Neural-network predictions for materials that may not exist (not first-principles results)

LaAl3O6 (space group Cmc21), native O interstitial / ML-hybrid DFT (HSE06) (remark: further charges may be stable) / (0/1+) defect level above the top of the valence band: 0.95 eV
Ti-ended TiB2(0001) covered by Co(0001) / ML-r2SCAN+rVV10 (remark: this method failed a lab check) / W_sep: 5.24 J m-2
(010)-oriented TiSr2K4P4 surface (space group Cc) / ML-r2SCAN+rVV10 / ionization potential: 2.23 eV
amorphous Hf54In29La17 oxide / ML-r2SCAN+rVV10 (remark: a learned potential made the glass) / ΔE_f: -3.23 eV atom⁻¹
CoTe6O13 (space group P-1) / ML-r2SCAN+U+rVV10 / B_0: 48.7 GPa
β-Al1.25Ga0.75O3/β-Al1.5In0.5O3, pseudomorphic on β-Al0.5In0.25Ga1.25O3(010) / an ML model of a dielectric-dependent hybrid with spin–orbit coupling (remark: this method failed a lab check) / valence band offset ΔE_v (positive if lower in β-Al1.5In0.5O3): 0.19 eV
monolayer HfSe2 on Zr(10-10) / ML-r2SCAN+rVV10 / unrelaxed work of adhesion: 2.16 J m-2
In2VP3O13 (space group Cm) / ML-r2SCAN+rVV10, averaged at 300 K / average hole effective mass: 4.4 mₑ
(10-13)-oriented WSbAsSe2 surface (space group P312), from the bulk band edges / ML-DFT (r2SCAN) / ionization potential: 4.88 eV
ZrRuSi on top of β-Ga2O3(100) / ML-DFT (r2SCAN) / interfacial energy: -1.54 J m-2
Cd2MnI6 (space group P-31m) / ML-r2SCAN+U / B_0: 14.4 GPa
Ca2Cl3F (space group C2/c) / ML-r2SCAN+rVV10 / m_h*: 2.80 mₑ
FeNaCs3O6 (space group R-3c) / ML-DFT (r2SCAN) / predicted band gap: 0.75 eV
monolayer PbI2 on RuO2(110) / ML-r2SCAN+rVV10 with HSE06 band edges (remark: this method failed a lab check) / Schottky barrier Φ_n: 1.17 eV
NbCu2Se4 (space group P-42m) / ML-r2SCAN+rVV10 / B_0: 26.3 GPa
a-YSiLaOxNy (Y:Si:La = 53:31:16, O:N = 65:35) / ML-DFT (r2SCAN) (remark: a learned potential made the glass) / formation energy E_f: -2.78 eV atom⁻¹
β-Al1.25Ga0.75O3/β-Ga2O3 on β-Ga2O3(−201) / an ML model of a dielectric-dependent hybrid with spin–orbit coupling (remark: this method failed a lab check) / conduction band offset ΔE_c (positive if lower in β-Al1.25Ga0.75O3): -1.04 eV
V3Ir on top of BAs(110) / ML-r2SCAN with HSE06 band edges (remark: this method failed a lab check) / Schottky barrier Φ_n: 1.36 eV
(100)-oriented SnHgAg2Se2S2 surface (space group P21) / an ML model of the study of adsorption in HSE06+D4 (starting from r2SCAN+rVV10's structures) / energy change on sulfur adsorption using the HSE06 hybrid functional with Grimme's D4 dispersion: 0.94 eV
Sr-ended SrZrO3(101) covered by Cu(001) / ML-r2SCAN+rVV10 with HSE06 band edges / Schottky barrier Φ_n: 1.77 eV
RhNi3Y2As4 (space group P-4m2) / ML-DFT (r2SCAN) / plasma frequency: 3.45 eV
a-La0.7Er0.3O1.5/4H-SiC gate stack / ML-r2SCAN with hybrid band edges (remark: a learned potential made the glass; this method failed a lab check; 4f levels left out) / ΔE_c (La0.7Er0.3O1.5 relative to 4H-SiC): 0.01 eV
La2Zn (space group Cmcm) / ML-DFT (r2SCAN) / shear elastic modulus: 18.3 GPa
amorphous Al76Mo24 oxide / ML-r2SCAN+rVV10 (remark: a learned potential made the glass) / ΔE_f: -2.93 eV atom⁻¹